Estimates, from a fitted model

# ML-estimated fundamental band gap [electron volts]; ML-estimated high-frequency dielectric constant
Al2Li2S6Si, 4.43 4.26
Ce2CaSe4 (cerium calcium selenide), 1.86 6.7
CaCr2Se4, 1.08 8.1
Co0.95Fe0.05O (cobalt iron oxide), 2.82 5.3
Cu0.15Ag0.85GaS2 (copper silver gallium sulfide), 2.58 5.9
BaIn2Se3.76P0.24, 2.33 6.0
GdGa3S6 (gadolinium gallium sulfide), 2.80 6.1
Ni0.1282Cr0.3848Fe2.462O4 (nickel chromium iron oxide), 1.67 5.9
Cs2Ti0.81Sn0.19Br6 (cesium titanium tin bromide), 1.70 3.53
Br3H9N3Rh (P2_1/m, monoclinic), 2.49 3.44
Cr2Mo3O12, 2.52 3.72
Sc0.7In0.3N (scandium indium nitride) (Fm-3m, cubic), 2.00 8.3
Li2SnBr3Cl3, 3.12 3.30
CoP2Te, 0.42 20.9
GeH5CI1.8Br1.2N2, 2.16 3.54
Cs2ZrI6 (cesium zirconium iodide), 2.30 4.06
Lu0.7Dy0.3VO4 (lutetium dysprosium vanadium oxide), 3.64 4.00
EuI3 (europium iodide) (P6_3/m, hexagonal), 1.78 5.6
Cu0.892Ga5.203I0.3Se7.605, 1.91 6.7
Zn1.7Cu0.3P2O7, 3.70 2.74
CrNb0.94Ta0.06O4 (chromium niobium tantalum oxide), 2.43 5.4
Se0.1S0.9, 2.42 5.1
K2Ag3Sb2.88Bi0.12S7, 1.96 7.0
Li4MgMn2Se6, 2.10 5.6
Sr2P0.01As1.99S5, 2.25 5.5
MgTl0.64In2.36O4 (magnesium thallium indium oxide), 2.51 4.84
LiVCu3S4 (lithium vanadium copper sulfide), 1.74 5.9
Lu0.8Er0.2VO4, 3.68 3.99
Sr3Zn0.3V1.7Se4O16, 2.84 3.49
Ag2In2S6Si, 2.41 5.7
La3Nd0.92Y0.08Se6, 1.49 8.2
Ge2Te3, 1.02 13.0